# Neural-network predictions for real and hypothetical materials (not simulated directly)

Q: What does ML-HSE06 give for Zn₂Al₂Te₅ in P1̄?
A: The estimated minimum direct band gap is 2.26 eV.

Task: estimate the ML-r2SCAN+rVV10 result for LiY₆Al₃S₁₄ in P3.
Answer: estimated minimum direct band gap 2.76 eV

Q: What does ML-HSE06+D3 give for CrO in P6₃/mmc?
A: The estimated minimum direct band gap is 2.76 eV.

Task: estimate the ML-GW (G0W0@r2SCAN) result for BaTi2Pd4O13 in P21/c.
Answer: estimated minimum direct band gap 1.85 eV

Task: estimate the ML-r2SCAN+U result for LaCrTeO6 in P-31c.
Answer: estimated minimum direct band gap 3.25 eV

Q: What does ML-HSE06 give for Tl₂Ca₃Br₈ in C2/m?
A: The estimated minimum direct band gap is 5.11 eV.

Task: estimate the ML-r2SCAN+rVV10 result for Sr3Ca4Mg2Te6Se3 in Pmmn.
Answer: estimated minimum direct band gap 2.04 eV

Q: What does ML-r2SCAN+U give for Rb₁₀Np₇ScAg₇Cl₄₈ in P3̄1c?
A: The estimated minimum direct band gap is 1.15 eV.

Q: What does ML-HSE06 give for Na₁₄Zn₃Nb₄O₂₀ in P1?
A: The estimated minimum direct band gap is 4.34 eV.

Task: estimate the ML-B3LYP result for ZnCaGe₂N₄ in I4̄.
Answer: estimated minimum direct band gap 3.56 eV

Task: estimate the ML-r2SCANh result for NaZn₂Cd₃As₃H₂O₁₄ in C2/c.
Answer: estimated minimum direct band gap 3.69 eV

Q: What does ML-HSE06 give for SrTh₂Sc₂O₈ in R3̄m?
A: The estimated minimum direct band gap is 5.28 eV.